## Mg2RhGa6 (P-3m1, No. 164), (10-11)-oriented surface
ML-DFT (r2SCAN) results
surface energy: 0.84 J/m2

## C15H14InNOS (P-1, No. 2), (100)-oriented surface
ML-r2SCAN+rVV10 results
surface energy: 0.11 J/m2